AlSb0.9375As0.0625–InAs0.5625P0.1875Sb0.25 heterointerface (substrate: GaSb(001)) / ML-HSE06 + spin-orbit coupling (remark: this method failed a lab check) / electron barrier from AlAs0.0625Sb0.9375 into InAs0.5625P0.1875Sb0.25: -1.26 eV
InGaTeS2 (space group Cc, No. 9), (100)-oriented surface / ML-r2SCAN / surface energy σ: 0.39 J/m2
Lu2VO5 (space group Cmc21, No. 36), (110)-oriented surface / ML-r2SCAN+rVV10 / VBM depth below vacuum: 3.76 eV
CaMnSe2 (space group P3m1, No. 156), (11-20)-oriented surface / ML-r2SCAN / VBM depth below vacuum: 5.10 eV
Y2Ag3SeS2 (space group Fdd2, No. 43) / ML-r2SCAN+rVV10 / intraband plasma frequency: 2.89 eV
La4Gd2O9 (space group P21/c, No. 14), Vac_O^{0}, O-rich / ML-r2SCAN / defect formation energy: 6.44 eV
NdIn3As2IBr3 (space group I4/mmm, No. 139) / ML-LDA / ΔHf: -0.84 eV per atom
a-Ta0.8La0.2O2.3–InGaAs2 interface / ML-r2SCAN with hybrid band edges (remark: a learned potential made the glass; this method failed a lab check) / conduction band offset (CBO, Ta0.8La0.2O2.3 relative to InGaAs2): 2.26 eV
Y12Co2Pd13Se8 (space group P3, No. 143), (11-21)-oriented surface / ML-r2SCAN / work function Φ: 3.53 eV
Ni3AlAs (space group C2/m) / ML-HSE06 / predicted VBM–CBM gap: 0.00 eV
crystalline W3AlC4 on amorphous HfO2 / ML-r2SCAN (remark: a learned potential made the glass; this method failed a lab check) / effective workfunction Φ_eff: 4.12 eV
SrNiO2 (space group Cmcm, No. 63) / ML-r2SCAN+D4 (remark: without LO-TO splitting) / top zone-centre optical mode: 616 1/cm
tetragonal ZnGeP2(100)/tetragonal ZrO2(101) interface / ML-r2SCAN+rVV10 (remark: this method failed a lab check) / work of separation: 0.77 J/m2
amorphous LuTaO4 on monolayer WSe2 / ML-r2SCAN with hybrid band edges (remark: a learned potential made the glass; this method failed a lab check) / conduction band offset (CBO, LuTaO4 relative to WSe2): 1.27 eV
Si29.7Sr7.4O54.7N8.2 glass / ML-r2SCAN (remark: a learned potential made the glass) / E_form: -2.72 eV per atom
a-Fe79Cr15B6 (at.%) / ML-r2SCAN (remark: a learned potential made the glass) / E_form: 0.20 eV per atom
P6/mmm SrAg5(10-10) on Ia-3 La2O3(110) / ML-r2SCAN+rVV10 with HSE06 band edges (remark: this method failed a lab check) / electron injection barrier: 1.38 eV
tetragonal W5Si3(110)/orthorhombic Pd2B(110) interface / ML-r2SCAN+rVV10 (remark: this method failed a lab check) / work of separation: 3.63 J/m2
cubic GaP(100)/tetragonal CaMoO4(112) heterointerface / ML-r2SCAN+rVV10 with HSE06 band edges / hole barrier from GaP into CaMoO4: 3.87 eV
Ru(10-11)/HfSe2 monolayer junction / ML-r2SCAN+rVV10 / rigid work of separation: 1.45 J/m2
HfZr2Al3Zn (space group P63/mmc, No. 194) / ML-r2SCAN / bulk elastic modulus: 120 GPa
Ni2In2O5 (space group P2/c), (21-1) surface, from the bulk band edges / ML-HSE06 / VBM depth below vacuum: 6.45 eV
Ba6Na3Al3Se4S8 (space group P-3) / ML-HSE06 / predicted VBM–CBM gap: 3.50 eV
KNaTiP2O8 (space group P-1, No. 2) / ML-r2SCAN / average linear thermal expansivity at T = 300 K: 17.0 ×10⁻⁶ K⁻¹
non-crystalline Fe23Te44S33 (at.%) / ML-r2SCAN with HSE06's shift (remark: a learned potential made the glass; this method failed a lab check) / predicted Tauc bandgap Eg: 0.95 eV
Tl2Sb2H2SiCl (space group R3m, No. 160) / ML-HSE06+D3 / ΔHf: -0.18 eV per atom
PbSnO3–Y0.5La0.5LuO3 heterointerface (substrate: LaScO3(001)) / an ML model of a dielectric-dependent hybrid + spin-orbit coupling (remark: this method failed a lab check) / hole barrier from PbSnO3 into La0.5Y0.5LuO3: 0.03 eV
non-crystalline Ge25Se64S11 (at.%) / an ML model of a learned potential / mass density (ρ): 3.66 g/cc
Ca4NH5 (space group R-3m, No. 166) / ML-r2SCAN+rVV10 / predicted VBM–CBM gap: 1.69 eV
largely disordered LaZr in contact with a-HfO2 / ML-r2SCAN (remark: a learned potential made the glass; this method failed a lab check) / effective workfunction Φ_eff: 3.34 eV
In3Ga2Ir5F30 (space group C2/m, No. 12) / ML-r2SCAN+rVV10 / hole effective mass: 14.8 mₑ
amorphous Al81La11Y8 oxynitride with 40% N / ML-r2SCAN+rVV10 (remark: a learned potential made the glass) / Young's modulus E: 154 GPa